Machine-learning estimates, not calculations

At the ML-estimated r2SCAN+rVV10 level, a Ru<sub>7</sub>B<sub>3</sub>(10-10) [P6<sub>3</sub>mc]/W(111) [Im-3m] junction shows a work of separation of 6.04 J/m². According to ML-estimated r2SCAN+rVV10, a ScVO<sub>4</sub>(101) [I4<sub>1</sub>/amd]/Ag<sub>2</sub>O(110) [Pn-3m] junction has a work of separation of 1.22 J/m². According to ML-estimated r2SCAN+rVV10, an YGe(001) [Cmcm]/Pd<sub>2</sub>Si(10-10) [P-62m] junction has a work of separation of 2.24 J/m². At the ML-estimated r2SCAN+rVV10 level, Fm-3m Ir(111) on P42/mnm MoO2(100) shows a work of separation of 2.23 J/m². According to ML-estimated r2SCAN+rVV10, a TaNi<sub>3</sub>(001) [Pmmn]/Cr(110) [Im-3m] junction has a work of separation of 4.44 J/m². According to ML-estimated r2SCAN+rVV10, a PtSi(100) [Pnma]/AlNbO<sub>4</sub>(001) [C2/m] junction (remark: this method failed a lab check: work of separation) has a work of separation of 1.09 J/m². According to ML-estimated r2SCAN+rVV10, Pm-3m ZrRu(110) on Pm-3m LaSn3(100) has a work of separation of 2.9 J/m². According to ML-estimated r2SCAN+rVV10, a Nd<sub>2</sub>O<sub>2</sub>Se(01-11) [P-3m1]/BiOI(001) [P4/nmm] junction has a work of separation of 0.42 J/m². At the ML-estimated r2SCAN+rVV10 level, a W(110) [Im-3m]/ScSe(100) [Fm-3m] junction shows a work of separation of 2.09 J/m². At the ML-estimated r2SCAN+rVV10 level, a Cs(100) [Im-3m]/ScVO<sub>4</sub>(110) [I4<sub>1</sub>/amd] junction (remark: this method failed a lab check: work of separation) shows a work of separation of 0.86 J/m². According to ML-estimated r2SCAN+rVV10, a SrCO<sub>3</sub>(001) [Pnma]/K<sub>2</sub>SO<sub>4</sub>(100) [Pnma] junction has a work of separation of 0.78 J/m². According to ML-estimated r2SCAN+rVV10, a MnPt(110) [P4/mmm]/ScRh<sub>3</sub>(110) [Pm-3m] junction has a work of separation of 4.21 J/m². At the ML-estimated r2SCAN+rVV10 level, a Mo<sub>2</sub>N(001) [I4<sub>1</sub>/amd]/Ba<sub>4</sub>Sb<sub>2</sub>O(001) [I4/mmm] junction (remark: this method failed a lab check: work of separation) shows a work of separation of 0.93 J/m². At the ML-estimated r2SCAN+rVV10 level, a HgIn(10-14) [R-3m]/TaN(10-11) [P-6m2] junction shows a work of separation of 2.72 J/m². At the ML-estimated r2SCAN+rVV10 level, an Ag(111) [Fm-3m]/Co<sub>2</sub>Si(100) [Pnma] junction shows a work of separation of 2.47 J/m². According to ML-estimated r2SCAN+rVV10, a Nb<sub>3</sub>Si<sub>2</sub>(100) [P4/mbm]/MoGe<sub>2</sub>(100) [Pnma] junction has a work of separation of 3.46 J/m². According to ML-estimated r2SCAN+rVV10, a NiTe<sub>2</sub>(0001) [P-3m1]/AgAlSe<sub>2</sub>(101) [I-42d] junction (remark: this method failed a lab check: work of separation) has a work of separation of 0.39 J/m². According to ML-estimated r2SCAN+rVV10, Cmcm Nb2B3(010) on P42/mnm CoGa3(100) has a work of separation of 3.74 J/m². According to ML-estimated r2SCAN+rVV10, a TiC(100) [Fm-3m]/Ti<sub>9</sub>Se<sub>2</sub>(010) [Pbam] junction has a work of separation of 2.46 J/m². According to ML-estimated r2SCAN+rVV10, Pnnm NiSb2(010) on Pm-3m TaIr3(100) has a work of separation of 3.17 J/m². According to ML-estimated r2SCAN+rVV10, Pm-3m CoAl(110) on P42/mnm MnO2(110) (remark: this method failed a lab check: work of separation) has a work of separation of 2.4 J/m². At the ML-estimated r2SCAN+rVV10 level, a Ta<sub>2</sub>Si(112) [I4/mcm]/MoP<sub>2</sub>(111) [Cmc2<sub>1</sub>] junction shows a work of separation of 3.52 J/m². According to ML-estimated r2SCAN+rVV10, a Mo<sub>2</sub>GaC(0001) [P6<sub>3</sub>/mmc]/SnNb<sub>2</sub>O<sub>6</sub>(100) [C2/c] junction (remark: this method failed a lab check: work of separation) has a work of separation of 1.45 J/m². According to ML-estimated r2SCAN+rVV10, a SrNbO<sub>3</sub>(010) [Pnma]/ZnGa<sub>2</sub>O<sub>4</sub>(100) [Fd-3m] junction (remark: this method failed a lab check: work of separation) has a work of separation of 3.29 J/m². At the ML-estimated r2SCAN+rVV10 level, I41md TaP(001) on Im-3m Fe(100) shows a work of separation of 4.58 J/m². At the ML-estimated r2SCAN+rVV10 level, a PrPt<sub>2</sub>(100) [Fd-3m]/PtSe<sub>2</sub>(0001) [P-3m1] junction shows a work of separation of 1.51 J/m². According to ML-estimated r2SCAN+rVV10, a TbHg(110) [Pm-3m]/PtGeSe(100) [Pca2<sub>1</sub>] junction (remark: this method failed a lab check: work of separation) has a work of separation of 2.27 J/m². According to ML-estimated r2SCAN+rVV10, an Au(111) [Fm-3m]/KNO<sub>3</sub>(11-20) [R3m] junction (remark: this method failed a lab check: work of separation) has a work of separation of 0.4 J/m². According to ML-estimated r2SCAN+rVV10, a Ni<sub>2</sub>In<sub>3</sub>(10-10) [P-3m1]/HoHg(111) [Pm-3m] junction has a work of separation of 2.79 J/m². According to ML-estimated r2SCAN+rVV10, a SrHg(111) [Pm-3m]/GaN(111)A [F-43m] junction (remark: this method failed a lab check: work of separation) has a work of separation of 1.95 J/m². At the ML-estimated r2SCAN+rVV10 level, a WN(0001) [P-6m2]/Hf<sub>3</sub>Ge<sub>2</sub>(100) [P4/mbm] junction shows a work of separation of 4.56 J/m². At the ML-estimated r2SCAN+rVV10 level, an YbHg(110) [Pm-3m]/CuAl(001) [C2/m] junction shows a work of separation of 2.47 J/m².